Approximate values from a learned model for real and hypothetical materials (not calculations)

Compound  Theory  Shortest distance across [Å]
Fm-3m Al(111) on R-3m CaGa2As2(10-14)  ML-r²SCAN+rVV10  2.58
PbSe(111) (Fm-3m) deposited on Sc2Si2O7(110) (C2/m)  ML-r²SCAN+rVV10  2.67
R-3m Bi(0001) on Pnma GdAlO3(001)  ML-r²SCAN+rVV10  2.99
P-4m2 Si3Ge(112) [diamond structure (110)] on Fm-3m Cu(100)  ML-r²SCAN+rVV10  2.23
Imma BaAg2(011) on Fm-3m Ni(111)  ML-r²SCAN+rVV10  2.56
LaMg3(111) (Fm-3m) deposited on Ta6S(100) (C2/c)  ML-r²SCAN+rVV10  2.71
TaRu(101) (P4/mmm) deposited on LiF(100) (Fm-3m)  ML-r²SCAN+rVV10  2.26
BaF2(110) (Fm-3m) deposited on BeTe(110) (F-43m)  ML-r²SCAN+rVV10  1.57
BN(0001) (P63/mmc) deposited on SrF2(111) (Fm-3m)  ML-r²SCAN+rVV10  2.78
Mg(0001) (P63/mmc) deposited on RuS2(100) (Pa-3)  ML-r²SCAN+rVV10  2.43
BAs(111)A (F-43m) deposited on BaMg2Sb2(10-11) (P-3m1)  ML-r²SCAN+rVV10  2.41
Pd3Sn(110) (Pm-3m) deposited on CuInSe2(110) (I-42d)  ML-r²SCAN+rVV10  2.46
TaN(11-20) (P-6m2) deposited on Ti5Si3(10-10) (P63/mcm), fit 2  ML-r²SCAN+rVV10  2.10
ZnSe2(110) (Pa-3) deposited on CdZnTe2(100) (P-4m2) [zincblende (110)]  ML-r²SCAN+rVV10  2.57
P63/mmc CuS(0001) on Fm-3m Cu(111), fit 3  ML-r²SCAN+rVV10  2.32
KAuO2(010) (Pmmm) deposited on CoSi2(110) (Fm-3m), fit 4  ML-r²SCAN+rVV10  3.25
RuSe2(100) (Pa-3) deposited on SrMg2N2(0001) (P-3m1)  ML-r²SCAN+rVV10  2.63
SrZrO3(110) (Pm-3m) deposited on Xe(100) (Fm-3m)  ML-r²SCAN+rVV10  3.37
Cs2PtC2(10-10) (P-3m1) deposited on Na(111) (Im-3m)  ML-r²SCAN+rVV10  2.80
CdS(110) (F-43m) deposited on Ca4P2O(001) (I4/mmm), fit 2  ML-r²SCAN+rVV10  2.57
Cc Cu2GeSe3(010) on F-43m GaN(110)  ML-r²SCAN+rVV10  1.91
CaTiO3(010) (Pnma) deposited on TaON(100) (P21/c), fit 2  ML-r²SCAN+rVV10  1.93
ScGe(010) (Cmcm) deposited on Sr3SiO(100) (Pnma)  ML-r²SCAN+rVV10  2.59
MgCu2(111) (Fd-3m) deposited on ZrO2(101) (P42/nmc)  ML-r²SCAN+rVV10  1.98
SnO(001) (P4/nmm) deposited on MgF2(100) (P42/mnm)  ML-r²SCAN+rVV10  3.16
CdCl2(0001) (R-3m) deposited on TiO2(112) (I41/amd)  ML-r²SCAN+rVV10  3.06
Sr2Ru3O10(100) (C2/m) deposited on Cs2HgO2(001) (I4/mmm)  ML-r²SCAN+rVV10  2.43
Fm-3m LiBr(100) on P63/mmc MoTe2(0001)  ML-r²SCAN+rVV10  3.67
Rb2S(111) (Fm-3m) deposited on ZnO(0001)B (P63mc), fit 2  ML-r²SCAN+rVV10  2.31
PrMg(111) (Pm-3m) deposited on SrPd5(0001) (P6/mmm)  ML-r²SCAN+rVV10  2.57
Fm-3m MgO(100) on Ia-3 La2O3(110)  ML-r²SCAN+rVV10  2.08
Pm-3m ZrRh3(110) on Fd-3m Si(111)  ML-r²SCAN+rVV10  2.26